| Crystal | Space group | Theory | Remark | κph,min [W/(m K)] |
|---|---|---|---|---|
| Al5 Pt1 Sr1 Zn1 | Imm2, #44 | ML-r2SCAN | probably metallic, and in good metals electrons carry most of the heat | 0.91 |
| Ca1 Mg1 S4 Si1 | P-3, #147 | ML-r2SCAN | - | 0.88 |
| Au1 Bi1 Hf2 | P63/mmc, #194 | ML-r2SCAN | probably metallic, and in good metals electrons carry most of the heat | 0.484 |
| Co1 In11 La12 Ru2 Y1 | Pc, #7 | ML-r2SCAN | probably metallic, and in good metals electrons carry most of the heat | 0.422 |
| Fe1 La2 O6 Si1 | P-1, #2 | ML-r2SCAN+U | - | 1.22 |
| O4 Sn1 Ti1 | P1, #1 | ML-r2SCAN | - | 1.72 |
| Cu6MgPbS8 | F-43m | ML-r2SCAN | probably metallic, and in good metals electrons carry most of the heat | 0.651 |
| Al3 Bi5 Ge5 P3 | Pmm2, #25 | ML-r2SCAN+rVV10 | probably metallic, and in good metals electrons carry most of the heat | 0.484 |
| ScTa2Ru3 | P4/mmm | ML-r2SCAN | probably metallic, and in good metals electrons carry most of the heat | 0.96 |
| ordered Ba6ZnIn2.5Ga1.5 | Immm, #71 | ML-r2SCAN+rVV10 | probably metallic, and in good metals electrons carry most of the heat | 0.288 |
| Bi10 Co3 Hf21 Ti2 | P4/mmm, #123 | ML-r2SCAN | probably metallic, and in good metals electrons carry most of the heat | 0.532 |
| Sr2Pt | Fm-3m | ML-r2SCAN | probably metallic, and in good metals electrons carry most of the heat | 0.317 |